## ScOCl (space group No. 59), Cr dopant on a Sc site
ML-HSE results
remark: further charges may be stable
(0/-1) thermodynamic transition level above the valence band edge: 4.1 eV

## Ba₂CuC₆O₆N₆ (space group No. 148), N-on-O antisite
ML-r²SCAN with HSE06 band edges results
remark: further charges may be stable
(0/-1) thermodynamic transition level above the valence band edge: 2.4 eV